Predictions of a model fitted to DFT for known or invented materials (not simulated directly):

1. Ba3MgS4 [P-43m, cubic], Si-for-Mg substitution (Si_Mg), growth conditions most conducive to defect formation: ML-r²SCAN+rVV10 with HSE06 band edges (remark: further charges may be stable) energy of formation for net charge +1 with the electron chemical potential at the VBM -0.85 eV